Surrogate-model predictions

hexagonal La2O3, substitutional F on the O site and Zn occupying one La site side by side | estimated HSE06 | charge-conserving binding energy for F_O(+1) + Zn_La(+1) → F_O–Zn_La(+2): 0.29 eV
Si, complex of an interstitial vanadium atom and an interstitial iron atom | surrogate hybrid DFT (HSE06) | complex binding energy (neutral pair from neutral constituents, positive if bound): 0.74 eV
zinc-blende GaSb (F-43m), vacancy left by a missing Sb atom immediately neighbouring interstitial Cl | estimated HSE06 | binding energy (positive if they attract) (between neutral defects): 1.88 eV
4H-SiC, substitutional Au on the Si sublattice paired with Be substituting for Si | ML-estimated HSE06 | energy gain upon Au_Si(0) + Be_Si(-1) → Au_Si–Be_Si(-1): 0.6 eV
wurtzite AlN, Si_Al-Ta_Al complex | surrogate HSE06 | binding energy for Si_Al(+1) + Ta_Al(0) → Si_Al–Ta_Al(+1): 0.21 eV
molybdenite (MoS2) (P63/mmc), Re on Mo's site next to interstitial Mn | ML-estimated HSE06 | binding energy, neutral complex from neutral partners: 0.54 eV
HfZrO4 (Pc), nearest-neighbour configuration of an interstitial H atom and Cu at an interstitial site, an ordered alloy | ML-predicted HSE06 | equilibrium binding energy at mid-gap: 0.01 eV
fluorite CaF2, nearest-neighbor pair of an extra, interstitial H atom and a S atom occupying a F site | estimated HSE06 | binding energy associated with S_F(+1) + H_i(+1) → S_F–H_i(+2): 0.47 eV
C-type Sc2O3, single Mo atom replacing Sc directly beside substitutional Cu on the Sc site | surrogate HSE06 | association energy for Cu_Sc(-1) + Mo_Sc(+2) → Cu_Sc–Mo_Sc(+1): 1.03 eV
β-Si3N4, 1NN complex of an extra O atom between lattice sites with interstitial Si | estimated HSE06 | binding energy (positive if they attract) (O_i(0) + Si_i(+2) → O_i–Si_i(+2)): 1.84 eV
α-Al2O3 (R-3c), nearest-neighbor pair of an Al interstitial and an extra, interstitial Al atom | estimated HSE06 | binding energy (positive if they attract) (between neutral defects): 3.36 eV
rutile GeO2, Cu_Ge-H_i complex | ML-predicted HSE06 | binding energy (attraction positive) for Cu_Ge(-3) + H_i(+1) → Cu_Ge–H_i(-2): 1.96 eV
diamond, C vacancy next to interstitial Cu | ML-estimated HSE06 | Fermi-level-dependent binding energy at the conduction band's bottom: 6.2 eV
β-Ga2O3, As on Ga's site next to interstitial H | ML-HSE06 | defect-pair binding energy for As_Ga(0) + H_i(+1) → As_Ga–H_i(+1): 0.44 eV
rhombohedral LaAlO3 (R-3c), empty O lattice site with Sn substituting for Al as its nearest neighbour | estimated HSE06 | binding energy (positive if they attract) (Fermi level at the conduction band's bottom): 1.05 eV
Ge-I, 1NN complex of an interstitial K atom with substitutional La on the Ge site | ML-estimated HSE06 | fixed-charge binding energy (q = 0): 0.5 eV
wurtzite GaN, Ga_N-N_i complex | ML-HSE06 | binding energy (positive if they attract) (Ga_N(0) + N_i(+1) → Ga_N–N_i(+1)): 2.44 eV
rutile SnO2 (P42/mnm), Al substituting for Sn paired with substitutional Fe on the Sn sublattice | surrogate HSE06 | binding energy (positive if they attract) (Fermi level at the conduction band's bottom): 0.06 eV
monoclinic ZrO2 (P21/c), complex of a Ca atom occupying a Zr site and a W_Zr substitution | ML-predicted HSE06 | binding energy at E_F = the conduction band's bottom: -0.25 eV
zinc-blende ZnSe (F-43m), complex of B substituting for Zn and a Co atom at an interstitial site | estimated HSE06 | binding energy (positive if they attract) (B_Zn(+1) + Co_i(0) + e⁻ → B_Zn–Co_i(0)): 1.02 eV
alpha-SnO (P4/nmm), 1NN complex of N at a site normally held by O with the N interstitial | ML-HSE06 | binding energy for N_O(-1) + N_i(+1) → N_O–N_i(0): 1.05 eV
α-quartz SiO2, Mg on the Si sublattice adjacent to P on the O sublattice | ML-predicted HSE06 | binding energy of the pair in charge state 0: 4.54 eV
cubic Y2O3 (Ia-3), complex of C on the O site and Na replacing an Y atom | surrogate HSE06 | binding energy associated with C_O(-2) + Na_Y(-2) → C_O–Na_Y(-4): -1.75 eV
monoclinic HfO2 (P21/c), Fe on the Hf site paired with an extra, interstitial Li atom | estimated HSE06 | energy gain upon Fe_Hf(-1) + Li_i(+1) → Fe_Hf–Li_i(0): 0.68 eV
fluorite CeO2, Sn_Ce-Fe_i complex | ML-estimated HSE06 | fixed-charge binding energy (q = +1): 0.57 eV
zinc-blende GaAs (F-43m), nearest-neighbor pair of F at an As site and Al substituting for Ga | ML-estimated HSE06 | binding energy (positive if they attract) (between neutral defects): 0.57 eV
hexagonal BN, first-neighbour pair formed by W on the B sublattice and a single B atom replacing N | ML-HSE06 | charge-neutral pair binding energy: 4.41 eV
zircon-type HfSiO4, Ti on Hf's site next to interstitial N | ML-predicted HSE06 | binding energy when E_F lies at mid-gap: 0.82 eV
tetragonal SrTiO3 (I4/mcm), nearest-neighbor pair of a missing Sr atom and N at an O site | surrogate HSE06 | binding energy at E_F = mid-gap: 0.44 eV
zinc-blende InP, complex of substitutional germanium on the indium sublattice and a hydrogen interstitial | estimated HSE06 | stabilization energy of the pair in Ge_In(+1) + H_i(-1) → Ge_In–H_i(0): 0.96 eV
orthorhombic Si2N2O, Mg on Si's site next to interstitial N | estimated HSE06 | binding energy (positive if they attract) (Fermi level at the valence band's top): 2.08 eV
wurtzite ZnO, single Sn atom replacing Zn adjacent to S substituting for O | ML-predicted HSE06 | energy gain upon S_O(0) + Sn_Zn(+1) + e⁻ → S_O–Sn_Zn(0): -0.01 eV